Surrogate-model predictions for possibly hypothetical materials (not simulated directly):

Calculations on CrNbTe4 (space group P2/m) with ML-r2SCAN+rVV10 yield a maximum plasma frequency of 2.48 eV.
Calculations on Hf6Ta2GaN5 (space group I4/mmm) with ML-r2SCAN yield a maximum plasma frequency of 4.68 eV.
Calculations on BaCaPd4Zn2 (space group P-6m2) with ML-r2SCAN yield a maximum plasma frequency of 5.47 eV.
With ML-r2SCAN, we obtain for Ca8Zn4PdPt3 (space group P21/m) a maximum plasma frequency of 3.60 eV.
With ML-r2SCAN, we obtain for CaCo3Ga2 (space group P-3) a maximum plasma frequency of 4.06 eV.
With ML-r2SCAN, we obtain for Ta6MnCo2 (space group C2/m) a maximum plasma frequency of 3.83 eV.
With ML-r2SCAN, we obtain for La2Ir2Sn (space group C2/c) a maximum plasma frequency of 2.66 eV.
Calculations on Pd9O8 (space group P1) with ML-r2SCAN yield a maximum plasma frequency of 1.19 eV.
Calculations on Pd7InAs2 (space group I4/mmm) with ML-r2SCAN yield a maximum plasma frequency of 4.71 eV.
Calculations on FeRh4Au (space group P4/mmm) with ML-r2SCAN yield a maximum plasma frequency of 5.52 eV.
Calculations on Tm2RhAl8 (space group Immm) with ML-r2SCAN yield a maximum plasma frequency of 5.00 eV.
With ML-r2SCAN, we obtain for YPt2Ge (space group P21/m) a maximum plasma frequency of 4.45 eV.
With ML-r2SCAN, we obtain for Mo4RuSi3 (space group I4/mcm) a maximum plasma frequency of 2.91 eV.
Calculations on BaCu3Ga2 (space group P6/mmm) with ML-r2SCAN yield a maximum plasma frequency of 5.82 eV.
Calculations on KHf2S4 (space group P2_1/m) with ML-r2SCAN+rVV10 yield a maximum plasma frequency of 3.03 eV.
With ML-r2SCAN, we obtain for Ni15RhZn4 (space group P2_12_12) a maximum plasma frequency of 4.37 eV.
With ML-r2SCAN, we obtain for SrIrSc2 (space group R3m) a maximum plasma frequency of 2.96 eV.
Calculations on Sc3PdGa3Si2 (space group P-62m) with ML-r2SCAN yield a maximum plasma frequency of 3.38 eV.
Calculations on CaPt4Sn6 (space group I-42m) with ML-r2SCAN yield a maximum plasma frequency of 3.72 eV.
With ML-r2SCAN, we obtain for Ca8Ni4Ir3Pd (space group Cc) a maximum plasma frequency of 2.73 eV.
Calculations on Ca2Pr3Pt2 (space group C2/m) with ML-r2SCAN yield a maximum plasma frequency of 2.64 eV.
With ML-r2SCAN, we obtain for V4Nb4Au (space group I4/mmm) a maximum plasma frequency of 4.24 eV.
Calculations on Ca2VAs2 (space group P4/mbm) with ML-r2SCAN yield a maximum plasma frequency of 1.55 eV.
Calculations on Cu2TiIr (space group I-4m2) with ML-r2SCAN yield a maximum plasma frequency of 5.17 eV.